Learned estimates of DFT results for known or invented materials (not first-principles results).

compound; space group; functional; plasma energy ħω_p [eV]
BaSr3Ca3Y9Co; Cmcm; ML-r2SCAN+rVV10; 1.4